Surrogate-model predictions

[surrogate r2SCAN+rVV10] tetragonal MoO2(101) grown on antifluorite Li2O(111) (remark: this method failed a lab check: work of separation): separation work = 1.27 J/m^2
[surrogate r2SCAN+rVV10] orthorhombic SrCO3(100) grown on hexagonal BN(0001): separation work = 0.36 J/m^2
[surrogate r2SCAN+rVV10] 413 MAX phase AlTi4N3(0001) grown on 6H SiC(0001)B (remark: this method failed a lab check: work of separation): separation work = 6.18 J/m^2
[surrogate r2SCAN+rVV10] tetragonal VNi3(001) grown on spinel ZnAl2S4(100) (remark: this method failed a lab check: work of separation): separation work = 2.52 J/m^2
[surrogate r2SCAN+rVV10] P63/m Nb3Se4(10-10) on Fm-3m PbS(110) (remark: this method failed a lab check: work of separation): separation work = 0.95 J/m^2
[surrogate r2SCAN+rVV10] cubic YPt3(110) grown on monoclinic Ba2ZnO3(010) (remark: this method failed a lab check: work of separation): separation work = 1.11 J/m^2
[surrogate r2SCAN+rVV10] tetragonal Y2BiO2(103) grown on rhombohedral RbDyO2(10-14) (remark: this method failed a lab check: work of separation): separation work = 0.94 J/m^2
[surrogate r2SCAN+rVV10] cubic YSe(100) grown on cubic YPt3(100): separation work = 3.37 J/m^2
[surrogate r2SCAN+rVV10] orthorhombic Cu2SnTe3(101) grown on scheelite-type CaZnF4(112) (remark: this method failed a lab check: work of separation): separation work = 0.42 J/m^2
[surrogate r2SCAN+rVV10] tetragonal W5Si3(110) grown on wurtz-stannite Cu2ZnSiS4(010) (remark: this method failed a lab check: work of separation): separation work = 1.49 J/m^2
[surrogate r2SCAN+rVV10] F-43m CuCl(110) on I41/amd TiO2(101): separation work = 0.69 J/m^2
[surrogate r2SCAN+rVV10] cementite-type Cr3C(001) grown on hexagonal Dy(0001): separation work = 3.86 J/m^2
[surrogate r2SCAN+rVV10] cubic MgAu(110) grown on anti-Ruddlesden-Popper Ca4P2O(001) (remark: this method failed a lab check: work of separation): separation work = 0.95 J/m^2
[surrogate r2SCAN+rVV10] α-Mg3Sb2(10-11) grown on tetragonal Ag4SiO4(111): separation work = 1.53 J/m^2
[surrogate r2SCAN+rVV10] bcc K(110) grown on rhombohedral MoB2(01-12): separation work = 1.24 J/m^2
[surrogate r2SCAN+rVV10] cubic InAs(110) grown on tetragonal Cu2CdSiTe4(110): separation work = 0.71 J/m^2
[surrogate r2SCAN+rVV10] Al2SiO5(001) covered by Mg(0001) (remark: this method failed a lab check: a work of adhesion's change between two substrates): ideal work of separation (W_sep) = 0.77 J/m^2
[surrogate r2SCAN+rVV10] cubic TiN(100) grown on cubic LuNiSb(110) (remark: this method failed a lab check: work of separation): separation work = 1.47 J/m^2
[surrogate r2SCAN+rVV10] bcc Li(100) grown on orthorhombic ZrGe2(021): separation work = 1.79 J/m^2
[surrogate r2SCAN+rVV10] cubic GaN(100) grown on SiC(100) (F-43m): separation work = 8.75 J/m^2
[surrogate r2SCAN+rVV10] Pnma MoGe2(001) on Pnnm CaBr2(100) (remark: this method failed a lab check: work of separation): separation work = 0.47 J/m^2
[surrogate r2SCAN+rVV10] orthorhombic La2TiO5(100) grown on tetragonal Ga2AsP(100) [zincblende (110)]: separation work = 1.66 J/m^2
[surrogate r2SCAN+rVV10] Os(0001) on Ti-ended Ti2GaC(0001) (211 MAX structure) (remark: this method has passed no lab check, and failed one on pairs that react): ideal work of separation (W_sep) = 5.77 J/m^2
[surrogate r2SCAN+rVV10] hexagonal NbAu2(11-20) grown on monoclinic CuAl(10-1): separation work = 3.14 J/m^2
[surrogate r2SCAN+rVV10] hexagonal WC(11-20) grown on monoclinic BiO2(100) (remark: this method failed a lab check: work of separation): separation work = 3.85 J/m^2
[surrogate r2SCAN+rVV10] N-terminated Ta2N(−12−11) covered by V(110) (remark: this method has passed no lab check, and failed one on pairs that react): ideal work of separation (W_sep) = 4.73 J/m^2
[surrogate r2SCAN+rVV10] Fm-3m Pb(111) on I4/mmm Na4OI2(001) (remark: this method failed a lab check: work of separation): separation work = 0.26 J/m^2
[surrogate r2SCAN+rVV10] fcc Al(111) grown on orthorhombic Sr2SnS4(010) (remark: this method failed a lab check: work of separation): separation work = 0.54 J/m^2
[surrogate r2SCAN+rVV10] TiAl-terminated Ti3AlC(001) covered by Al(001) (remark: this method has passed no lab check, and failed one on pairs that react): ideal work of separation (W_sep) = 2.49 J/m^2
[surrogate r2SCAN+rVV10] cubic ScF3(110) grown on 1:2 ordered perovskite Ba3MgNb2O9(11-20): separation work = 1.85 J/m^2
[surrogate r2SCAN+rVV10] cubic V3Si(111) grown on cubic ScAl3(111): separation work = 3.23 J/m^2
[surrogate r2SCAN+rVV10] tetragonal AgGaS2(110) grown on delafossite CuCrO2(1-102): separation work = 0.79 J/m^2